Surrogate-model predictions for materials that may not exist.

formula, symmetry, system, method, remark, result
C₂Ga₆Ge₈Mg₃, "Cm, No. 8", (001) surface, ML-r²SCAN, -, E_surf 0.90 J/m²
CuGa₂InW₄, "P4/mmm, No. 123", -, ML-r²SCAN, -, estimated band gap Eg 0.00 eV
La₃Nb₃O₁₄Sr₂, "C2, No. 5", -, ML-HSE06, -, estimated band gap Eg 4.61 eV
As₂MgZn₂, "P-3m1, No. 164", "(0001) surface, from the bulk band edges", ML-HSE06, -, IP 4.53 eV
1T-TaS₂/MoS₂ monolayer junction, -, -, ML-r2SCAN+rVV10 with HSE06 band edges, this method failed a lab check, ΦBn 1.06 eV
non-crystalline tantalum scandium hafnium oxide (Ta₀.₈₆Sc₀.₀₉Hf₀.₀₅O₂.₃₈₅), -, -, ML-r2SCAN+rVV10, a learned potential made the glass, E 96 GPa
Ga₃PSe₃, "C222₁, No. 20", -, ML-r2SCAN and r2SCAN+rVV10, -, electronic dielectric constant 7.81
Ge23MnN32, C2/c, -, ML-r²SCAN, -, bulk modulus K 208 GPa
Ba₃Ge₂Zn, "Pnma, No. 62", "Ge and Ba on each other's sites, charge: 0", ML-r²SCAN, -, formation energy of a pair of neighbouring anti-site defects 3.57 eV
AcAl₂N₃, "P-1, No. 2", -, ML-r²SCAN, -, effective mass of electrons 0.67 m₀
CuSn, "Pm-3m, No. 221", (211) surface, ML-r²SCAN, -, work function 4.40 eV
Cu₃Au(111)–KBr(001) interface, -, -, ML-r2SCAN+rVV10 with HSE06 band edges, -, ΦBn 2.59 eV
NaO₄V₂, "I-4m2, No. 119", -, ML-r²SCAN, -, estimated band gap Eg 0.00 eV
NaNbO₆Sb₂, "Pa-3, No. 205", "(210) surface, from the bulk band edges", ML-r2SCAN+U, -, IP 6.32 eV
CuAu(101)–polar orthorhombic hafnia-type HfO₂(210) interface, -, -, ML-r2SCAN+rVV10 with HSE06 band edges, -, ΦBn 2.97 eV
Rb2ZnTe2, P42/mcm, -, "ML-r2SCAN+rVV10, without spin-orbit coupling, averaged at 300 K, over all directions", -, average hole effective mass 1.52 m₀
AsCaKO₄, "Pnma, No. 62", "(110) surface, from the bulk band edges", ML-HSE06, -, IP 7.86 eV
Fe(SeO4)Cl, P21/c, (010) surface, ML-r²SCAN, -, E_surf 0.28 J/m²
BaIn2Ge2O8, C2/c, -, ML-r²SCAN, -, bulk modulus K 77 GPa
C₄H₁₀O₂SSn, "Pnma, No. 62", -, ML-GW (G₀W₀@r2SCAN), -, estimated band gap Eg 6.55 eV
LiMn(SO4)(OH), P21/c, -, ML-r2SCAN+U, -, shear modulus μ 29.5 GPa
Bi₂Cs₂S, "Ibam, No. 72", -, ML-r²SCAN, -, shear modulus μ 3.70 GPa
Zn0.75Mg0.25Se0.25Te0.75/Al0.125Ga0.875Sb on GaSb(001), -, -, ML-HSE06+SOC, this method failed a lab check, conduction band offset of Al₀.₁₂₅Ga₀.₈₇₅Sb with respect to Zn₀.₇₅Mg₀.₂₅Se₀.₂₅Te₀.₇₅ -0.26 eV
MgHgZn2Se4, I-42m, -, ML-r2SCAN+rVV10, -, shear modulus μ 20.7 GPa